These calculated values have been blurred a little, so none is exact

zincite (zinc(II) oxide), Vac_Zn-Si_Zn associate by approximate HSE06 -> binding energy of the complex for Si_Zn²⁺ + Vac_Zn⁰ → (Si_Zn-Vac_Zn)²⁺ (> 0 is attractive) 0.07 eV
theta-Al2O3 in C2/m, vacancy of Al next to interstitial H by approximate HSE06 -> binding energy of the complex for Vac_Al⁻ + Hᵢ⁺ → (Vac_Al-Hᵢ)⁰ (> 0 is attractive) 1.58 eV
4H-SiC in P63mc, B on C's site next to a vacancy of C by approximate HSE06 -> binding energy of the complex for B_C⁻ + Vac_C⁰ → (B_C-Vac_C)⁻ (> 0 is attractive) 0.33 eV
diamond cubic Si in Fd-3m, Au on Si's site by approximate HSE06 -> trap level E_t − E_v (-/0) 0.82 eV
CuAu-type In₀.₅Ga₀.₅As, Vac_As-Si_Ga associate, an ordered alloy by approximate HSE06 -> binding energy of the complex for Si_Ga⁺ + Vac_As⁺ + e⁻ → (Si_Ga-Vac_As)⁺ (> 0 is attractive) -0.48 eV
w-aluminum nitride, Si_Al-Sc_Al associate by approximate HSE06 -> binding energy of the complex for neutral pair from neutral constituents (> 0 is attractive) 0.85 eV
germanium-I, Vac_Ge-In_Ge associate by approximate HSE06 -> trap level E_t − E_v (-/0) -0.46 eV
alpha-quartz SiO2 in P3221, Al on Si's site next to C on O's site by approximate HSE06 (remark: Al_Si–C_O(+3) may not be converged) -> trap depth E_c − E_t (+/3+) 6.23 eV
HfSiO₄ (hafnium orthosilicate) in No. 141, N_O-La_Hf associate by approximate HSE06 -> binding energy of the complex for La_Hf⁻ + N_O⁰ → (La_Hf-N_O)⁻ (> 0 is attractive) -0.49 eV
ferroelectric orthorhombic hafnium dioxide, Hᵢ-Al_Hf associate by approximate HSE06 -> trap level E_t − E_v (0/+) 0.65 eV
InGaZnO₄ (IGZO) in No. 10, Vac_In-N_O associate, an ordered alloy by approximate HSE06 -> binding energy of the complex for N_O⁰ + Vac_In³⁻ → (N_O-Vac_In)³⁻ (> 0 is attractive) -0.22 eV
bixbyite In2O3 in Ia-3, N on O's site next to interstitial F by approximate HSE06 (remark: N_O–F_i can rearrange into a lower defect; F_i can rearrange into a lower defect) -> binding energy of the complex for E_F at the CBM (> 0 is attractive) -0.38 eV
wurtzite gallium(III) nitride in No. 186, Beᵢ-Zn_Ga associate by approximate HSE06 -> binding energy of the complex for Zn_Ga⁻ + Beᵢ²⁺ → (Zn_Ga-Beᵢ)⁺ (> 0 is attractive) 1.61 eV
ZrO2 in P21/c, C migration by the interstitial mechanism, monoclinic, charge -2 by approximate HSE06 -> 2D migration barrier in the (1 0 0) plane 2.07 eV
beta-silicon nitride in No. 176, O_N center by approximate HSE06 (remark: the host may rearrange around O_N(-1)) -> trap level E_t − E_v (-/+) 4.37 eV
NiSi in Pnma, F migration by the interstitial mechanism, orthorhombic by approximate r2SCAN -> migration energy barrier along the [0 1 0] direction 0.65 eV
zinc-blende gallium antimonide, Ge–vacancy pair moving on the Ga sublattice, charge state -2 by approximate HSE06 -> E_mig for 3D diffusion 2.61 eV
β-gallia, Zr_Ga-Li_Ga associate by approximate HSE06 -> trap level E_t − E_v (0/+) 1.28 eV
rutile SnO2 in P42/mnm, Zn on Sn's site next to Zn on Sn's site by approximate HSE06 (remark: the host may rearrange around Zn_Sn–Zn_Sn(-1); the host may rearrange around Zn_Sn–Zn_Sn(-2)) -> trap level E_t − E_v (2-/-) 1.98 eV
α-quartz GeO2 in P3121, Hf on Ge's site next to N on O's site by approximate HSE06 (remark: the host may rearrange around Hf_Ge–N_O(+2)) -> trap level E_t − E_v (+/2+) 2.15 eV
zinc-blende boron nitride, Moᵢ migration, charge state +2 by approximate r2SCAN -> E_mig for 3D diffusion 1.87 eV
zinc-blende Si₀.₅Ge₀.₅ in No. 216, Vac_Ge-C_Si associate, an ordered alloy by approximate HSE06 (remark: C_Si–v_Ge(-2) can rearrange into a lower defect; C_Si(0) can rearrange into a lower defect; v_Ge(-2) can rearrange into a lower defect) -> binding energy of the complex for C_Si⁰ + Vac_Ge²⁻ → (C_Si-Vac_Ge)²⁻ (> 0 is attractive) 0.33 eV
HfZrO4 in Pc, Ta on Hf's site next to a vacancy of Zr, an ordered alloy by approximate HSE06 (remark: the host may rearrange around Ta_Hf–v_Zr(0); Ta_Hf–v_Zr can rearrange into a lower defect; the host may rearrange around v_Zr(-1); v_Zr can rearrange into a lower defect) -> binding energy of the complex for Ta_Hf⁺ + Vac_Zr⁻ → (Ta_Hf-Vac_Zr)⁰ (> 0 is attractive) 0.15 eV
zircon-type ZrSiO₄, Pᵢ migration, charge state -1 by approximate r2SCAN -> migration energy barrier along the [0 0 1] direction 0.7 eV
CoSi2 in Fm-3m, O migration by the interstitial mechanism, fluorite-type by approximate r2SCAN -> E_mig for 3D diffusion 1.25 eV
diamond-cubic carbon, Zrᵢ migration, charge state 0 by approximate r2SCAN (remark: r2SCAN's barrier changed by +0.37 eV from the smaller supercell to the larger, so it may not be converged in the cell's size) -> E_mig for 3D diffusion 3.7 eV